A fitted model's guesses (not simulated directly).

Crystal, Space group, Case, Method, Result
Ca4 Si12 Y3, Cmce, "neutral vacancy on the Si sublattice, Si-rich conditions", ML-r²SCAN, defect formation energy (no ionic relaxation) 0.7 eV
Nb2FeRuAu2, Pmma, -, ML-PBEsol, net magnetization 0.00 μB/atom
Bi3 F21 Rb6 Sc2, Cmcm, -, ML-HSE06, net magnetization 0.00 μB/atom
Be2 K2 Se6 U1, C2/m, -, ML-r2SCAN+rVV10, CB1–CB2 separation 0.1 eV